Compound	Space group	Functional	Elastic tensor component C13 [GPa]
Ag9Al12Sc10La8B3	P-4m2, #115	ML-DFT (r2SCAN)	50
intermetallic La2CaIn9	P4/mmm, #123	ML-DFT (r2SCAN)	32
intermetallic Ir2PdPt15	Cmmm, #65	ML-DFT (r2SCAN)	223
manganese tin chloride MnSnCl4	P-1, #2	ML-r²SCAN+U	11
Mn5W5C12	P-3m1	ML-DFT (r2SCAN)	147
copper sulfide Cu3S2	Cmcm, #63	ML-DFT (r2SCAN)	64
intermetallic V8Ni3AgPd12	Cm, #8	ML-DFT (r2SCAN)	124
intermetallic Au5Zn	Cmmm, #65	ML-DFT (r2SCAN)	140
AgGaO5S	P-1, #2	ML-DFT (r2SCAN)	60
intermetallic Eu2Ga	I4/mmm, #139	ML-r²SCAN+rVV10	19
lanthanum yttrium magnesium oxide LaYMgO4	P4/nmm, #129	ML-DFT (r2SCAN)	97
La13Al2Ga8	Cmmm	ML-DFT (r2SCAN)	33